ML-r2SCAN on a learned potential's paths predicts that V_W migration in orthorhombic Ti8WSb2 (Immm, No. 71) (path: the easiest) has a migration barrier Em of 2.37 eV.
ML-HSE06 on a learned potential's paths gives Sr migration by the interstitial mechanism in Sr3VO5 (P4/ncc) (charge: 3, path: the easiest) a migration barrier Em of 0.51 eV.
ML-r²SCAN gives tetragonal YWN3(111) (P4mm, No. 99) a valence band maximum below the vacuum level of 4.94 eV.
ML-r2SCAN with HSE06 band edges gives a Mg2Cu/3C-SiC(001) Schottky contact (remark: this method failed a lab check) a φBn of 0.44 eV.
ML-r2SCAN+rVV10 predicts that monoclinic RbTl2LaCl6 (C2/c, No. 15) has a predicted E_gap of 4.50 eV.
ML-r²SCAN gives a-SiO2/a-HfO2 (oxide layer: 50% Ce + 50% Gd, 10.9×10¹⁴ cations/cm²) (remark: a learned potential made the glass; this method failed a lab check; the HfO2 is largely crystalline) a Vth shift of -0.475 V.
ML-r2SCAN with HSE06 band edges gives a HfPd3/InGaAs2(001) Schottky contact (remark: this method failed a lab check) a φBn of 0.02 eV.
ML-r²SCAN gives monoclinic MgTa2N4 (Cm, No. 8) an average linear thermal expansivity at T = 300 K of 6.4 ppm/°C.
ML-r2SCAN+rVV10 gives glassy (TiO2)0.56(SiO2)0.44 (remark: a learned potential made the glass) a dens. of 2.99 g/cm^3.
ML-r²SCAN predicts that Li2Bi(CO3)(PO4) (P21/m) has an electron band mass of 1.41 m0.
ML-r2SCAN+rVV10 with HSE06 band edges predicts that PtSn2(111) (Fm-3m)/AlSb(110) (F-43m) (remark: this method failed a lab check) has a φBn of 1.12 eV.
ML-r2SCAN+rVV10 with HSE06 band edges predicts that a BaPbO3(121) (Imma)/Cu2ZnGeS4(110) (I-42m) heterostructure has a band offset VBM(film) − VBM(substrate) of -0.75 eV.
ML-r²SCAN gives orthorhombic ZrHf2Ni4(023) (Cmcm, No. 63) a γ_surf of 2.12 J/m².
ML-r²SCAN gives a crystalline MoTa electrode on amorphous HfO2 (remark: a learned potential made the glass) a rigid work of separation of 2.89 J/m².
ML-r²SCAN gives hexagonal CsBe4SbO7(10-10) (P63mc, No. 186) (from the bulk band edges) a valence band maximum below the vacuum level of 6.32 eV.
ML-r2SCAN+rVV10 gives orthorhombic ThGeTe4(221) (Cmc21, No. 36) a valence band maximum below the vacuum level of 4.99 eV.
ML-r²SCAN predicts that tetragonal BaLaZr3Os2SiS (P4/nmm, No. 129) has a modulus of rigidity of 45.2 GPa.
ML-r2SCAN+rVV10 with HSE06 band edges predicts that the Ca2N/1L Bi2Te3 junction (remark: this method failed a lab check) has a φBn of -0.77 eV.
ML-r²SCAN predicts that orthorhombic BaHfWO6 (Cmmm, No. 65) has an ion-clamped dielectric constant (r²SCAN) of 4.13.
ML-r2SCAN+rVV10 predicts that glassy P9Te29Se62 (at.%) (remark: a learned potential made the glass) has a dens. of 4.63 g/cm^3.
ML-r²SCAN gives trigonal RhRu15B24 (P3m1, No. 156) a ΔEf of -0.32 eV per atom.
ML-r2SCAN+rVV10 with HSE06 band edges gives Hf(0001) (P63/mmc)/ThO2(111) (Fm-3m) (remark: this method failed a lab check) a φBn of 1.43 eV.
ML-r²SCAN predicts that orthorhombic Ta3Ge3IrPt2 (Pnma, No. 62) has a predicted E_gap of 0.00 eV.
ML-r2SCAN+rVV10 gives LiAgS (Cmcm) an electron band mass of 0.39 m0.
ML-r2SCAN with HSE06 band edges predicts that a Tm-on-Ca substitution in triclinic CaZrSiO5 (P-1, No. 2) (in the growth regime where the defect forms most readily) (remark: further charges may be stable) has a midgap formation energy of -0.83 eV.
ML-r²SCAN gives cubic LaPt4In (F-43m, No. 216) a bulk resistivity at room temperature of 66 uOhm cm.
ML-HSE06 + SOC gives In0.625Ga0.375P/Al0.875Ga0.125As, pseudomorphic on GaAs(001) (remark: this method failed a lab check) a band offset CBM(second layer) − CBM(first layer) of 0.17 eV.
ML-r2SCAN with HSE06 band edges gives WIr on BAs(001) (remark: this method failed a lab check) a φBn of 1.34 eV.
ML-r²SCAN predicts that the (111) surface of AgGe2 (Pa-3) has a vacuum work function of 4.53 eV.
ML-r²SCAN predicts that a MoBi electrode on amorphous Al2O3 (remark: a learned potential made the glass) has a rigid work of separation of 0.19 J/m².
ML-r2SCAN+rVV10 with HSE06 band edges predicts that Se vacancy in Li5As3P2Se10 (Cmmm) (in the growth that favours it most) (remark: further charges may be stable) has a midgap formation energy of 1.07 eV.
ML-DD-RSH-CAM gives hexagonal B6O3N4 (P63/m, No. 176) a predicted E_gap of 7.77 eV.